Estimates, from a fitted model

# ML-estimated electrical resistivity [μΩ·cm]; ML-estimated formation enthalpy [eV/at.]; ML-estimated total thermal conductivity [W/(m K)]; ML-estimated modulus of compression [GPa]
Ti4AlC3 is 34.1, -0.89, 33.7, 176
GeZn [Pnma, no. 62] is 27.4, 0.00, 20.0, 67
Os4Si12Sr is 137, -0.36, 8.8, 179
CuPtTb is 25.6, -0.76, 30.6, 114
NaO6Re2 is 38.2, -1.75, 24.7, 174
CCr2N is 70, -0.39, 22.3, 289
Pb0.6As0.4 is 110, -0.13, 7.7, 45.9
AgV2S4 is 618, -0.82, 1.21, 91
SrCr2Ge2 is 190, -0.35, 3.82, 65
CoNb3O6 is 137, -2.45, 3.08, 194
ScC6 is 45.4, -0.06, 51, 154
InSe2Ta [P-6m2, no. 187] is 130, -0.75, 7.7, 48.1
Co2MnSn0.6Sb0.4 is 27.0, -0.18, 33.0, 166
La0.29Lu0.71As is 111, -1.56, 2.51, 86
As3CeCuZnZr is 151, -0.94, 1.69, 81
OPt2Yb is 62, -1.59, 13.5, 193
NNb2Pb is 63, -0.60, 16.1, 164
Sm0.91Si2Mg2.09 is 65, -0.47, 9.8, 67
Ni2Ge is 38.1, -0.31, 22.0, 178
NdAl1.3Si0.7 is 69, -0.70, 8.5, 81
BGa20V2 is 53, -0.10, 15.0, 79
PrSi6 is 70, -0.20, 12.9, 91
O7Re2Sr2 is 107, -2.36, 5.8, 169
In12Os4Pr is 122, -0.16, 7.2, 95
GeLuPd2 is 87, -0.93, 9.9, 134
CuSn2 is 18.6, -0.05, 41.3, 72
LaIn3Pd [Cmcm] is 37.3, -0.69, 21.2, 73
Cr3SiN is 148, -0.43, 7.4, 206
Gd5Ga4Pt2 is 126, -0.92, 5.5, 81
HfW is 24.9, -0.06, 38.0, 181
Ca5HoPb3 is 94, -0.69, 1.00, 40.5
AlCeRu [Pnma, no. 62] is 133, -0.63, 3.69, 94